Estimated by a model fitted to DFT

## monoclinic Ga₂O₃(100) on top of SrGa₄O₇(100)
ML-predicted r²SCAN+rVV10 results
work of separation: 1.48 J/m²

## ZnO(0001)B on top of MgAl₂C₂(0001)
ML-predicted r²SCAN+rVV10 results
work of separation: 2.72 J/m²

## Pt₂Si(101) on top of CaCd₂Sb₂(0001)
ML-predicted r²SCAN+rVV10 results
remark: this method failed a lab check: work of separation
work of separation: 1.51 J/m²

## Be(0001) on top of Fe₄N(100)
ML-predicted r²SCAN+rVV10 results
work of separation: 4.25 J/m²

## Pd(111) on top of GdSb(100)
ML-predicted r²SCAN+rVV10 results
work of separation: 3.15 J/m²

## Nb₂B₃(010) on top of Re(0001)
ML-predicted r²SCAN+rVV10 results
work of separation: 4.8 J/m²

## Au(111) on top of K₂PtCl₄(001)
ML-predicted r²SCAN+rVV10 results
remark: this method failed a lab check: work of separation
work of separation: 0.25 J/m²

## SrNb₄O₆(001) on top of NbIr(100)
ML-predicted r²SCAN+rVV10 results
work of separation: 2.44 J/m²

## Ir₂P(110) on top of Cu₃VS₄(110)
ML-predicted r²SCAN+rVV10 results
remark: this method failed a lab check: work of separation
work of separation: 1.48 J/m²

## rock salt-structured NbN(001)–RuAl(110) interface
ML-predicted r²SCAN+rVV10 results
remark: this method has passed no lab check, and failed one on pairs that react
work of separation: 3.08 J/m²

## YGe(111) on top of LuS(100)
ML-predicted r²SCAN+rVV10 results
work of separation: 1.13 J/m²

## FeB-structured HfSi(111)–Cu(001) interface
ML-predicted r²SCAN+rVV10 results
remark: this method has passed no lab check, and failed one on pairs that react
work of separation: 3.01 J/m²

## ThCu₂P₂(0001) on top of LaNbO₄(22-1)
ML-predicted r²SCAN+rVV10 results
work of separation: 0.84 J/m²

## AgAlSe₂(101) on top of YSF(0001)
ML-predicted r²SCAN+rVV10 results
work of separation: 0.72 J/m²

## Pnma Bi2S3(100) on Fm-3m Mg2Ge(110)
ML-predicted r²SCAN+rVV10 results
work of separation: 0.8 J/m²

## NiSi₂(110) on top of BaSrTi₂O₆(110) [perovskite (100)]
ML-predicted r²SCAN+rVV10 results
remark: this method failed a lab check: work of separation
work of separation: 1.11 J/m²